Surrogate-model predictions

When a nearest-neighbor pair of Hf in place of one Si atom and an As atom occupying an O site in α-quartz SiO2 in P3221 is calculated with estimated HSE06, the binding energy (positive if they attract) (As_O(+1) + Hf_Si(0) → As_O–Hf_Si(+1)) is 0.88 eV. When vanadium at an interstitial site paired with a Cd dopant on a Hf site in baddeleyite-type hafnium(IV) oxide is calculated with ML-HSE06 hybrid DFT, the E_bind (> 0 is attractive) for Cd_Hf⁻² + vanadiumᵢ⁺² ⇌ (Cd_Hf–vanadiumᵢ)⁰ is 1.66 eV. We ran ML-predicted HSE06 on the Li_i-Mn_i pair in hexagonal GeO2 and found that its binding energy associated with Li_i(+1) + Mn_i(0) → Li_i–Mn_i(+1) is 0.65 eV. We ran estimated HSE06 on N at a B site paired with a Zr atom occupying a B site in hexagonal BN and found that its binding energy (positive if they attract) (Fermi level at the conduction band's bottom) is 2.13 eV. We ran ML-predicted HSE06 on the Re-on-In substitution paired with Mg occupying one In site at nearest-neighbour distance in bixbyite In2O3 and found that its binding energy associated with Mg_In(-1) + Re_In(+3) → Mg_In–Re_In(+2) is 1.23 eV. We ran ML-predicted HSE06 on the 1NN complex of Ti occupying one Si site with an interstitial Cr atom in silicon and found that its binding energy associated with Ti_Si(0) + Cr_i(+1) → Ti_Si–Cr_i(+1) is 0.34 eV. When Si at a site normally held by As directly beside P occupying one As site in zinc-blende GaAs in F-43m is calculated with surrogate HSE06, the binding energy (positive if they attract) (Fermi level at mid-gap) is 0.02 eV. When Na substituting for In next to Ta at a Zn site in InGaZnO4 in P2/m (an ordered alloy) is calculated with ML-estimated HSE06, the binding energy evaluated at mid-gap is 1.95 eV. When the Mn-on-Ca substitution paired with Li substituting for Ca at nearest-neighbour distance in fluorite CaF2 is calculated with ML-predicted HSE06, the binding energy of the neutral pair is 2.6 eV. When a K_Si substitution paired with a N atom at an interstitial site in 4H-SiC is calculated with ML-predicted HSE06, the binding energy (Fermi level at mid-gap) is 1.85 eV. We ran surrogate HSE06 on a lithium atom at an interstitial site beside a Si_Zn substitution in wurtzite ZnO in P63mc and found that its Fermi-level-dependent binding energy at the valence band's top is -1.03 eV. When a complex of an extra, interstitial Fe atom and a N interstitial in fluorite CeO2 is calculated with surrogate HSE06, the binding energy (positive if they attract) (Fe_i(+3) + N_i(+2) → Fe_i–N_i(+5)) is -0.28 eV. When Nb on Ti's site next to interstitial Cr in anatase TiO2 is calculated with ML-predicted HSE06, the pair binding energy at total charge +5 is -0.25 eV. When the first-neighbour pair formed by Mg occupying one Ga site and one As atom in place of a host Ga atom in wurtzite GaN in P63mc is calculated with ML-HSE06, the binding energy for As_Ga(0) + Mg_Ga(-1) → As_Ga–Mg_Ga(-1) is 0.19 eV. When W occupying one Al site as a nearest neighbour of one Fe atom in place of a host Al atom in α-Al2O3 is calculated with ML-predicted HSE06, the reaction energy gain for Fe_Al(0) + W_Al(+2) → Fe_Al–W_Al(+2) is 0.28 eV. When La on Ga's site next to a vacancy of P in zinc-blende GaP in F-43m is calculated with ML-estimated HSE06, the reaction energy gain for La_Ga(0) + v_P(-1) → La_Ga–v_P(-1) is 1.23 eV. When Ga on P's site next to Si on P's site in zinc-blende InP is calculated with ML-predicted HSE06, the pair binding energy for a Fermi level at the valence band's top is 1.22 eV. When substitutional Fe on the Ga site as a nearest neighbour of one Ti atom in place of a host Ga atom in monoclinic Ga2O3 is calculated with ML-estimated HSE06, the complex binding energy, Fe_Ga(+1) + Ti_Ga(+1) → Fe_Ga–Ti_Ga(+2) is -0.23 eV. When a nearest-neighbor pair of a vacancy on the carbon site and a La_C substitution in diamond (C) is calculated with estimated HSE06, the association energy for La_C(0) + v_C(-1) → La_C–v_C(-1) is 9.97 eV. We ran ML-predicted HSE06 on In at a Hf site next to Sc at a Zr site in HfZrO4 in Pc (an ordered alloy) and found that its complex binding energy for total charge -2 is -0.12 eV. We ran ML-estimated HSE06 on a complex of substitutional lutetium on the lanthanum sublattice and substitutional selenium on the oxygen sublattice in hexagonal La2O3 in P-3m1 and found that its binding energy for Lu_La(0) + Se_O(+4) → Lu_La–Se_O(+4) is 0.7 eV. We ran surrogate HSE06 on the Ca_Sn-Sb_Sn complex in rutile SnO2 and found that its E_B (neutral) is 2.69 eV. When the Co interstitial as a nearest neighbour of F on the Ge sublattice in germanium is calculated with surrogate HSE06, the binding energy (positive if they attract) (F_Ge(-1) + Co_i(+1) → F_Ge–Co_i(0)) is 1.37 eV. When titanium in place of one molybdenum atom paired with a manganese atom at an interstitial site in 2H-MoS2 in P63/mmc is calculated with ML-HSE06, the binding energy (positive if they attract) (Ti_Mo(-1) + Mn_i(+2) → Ti_Mo–Mn_i(+1)) is 1.51 eV.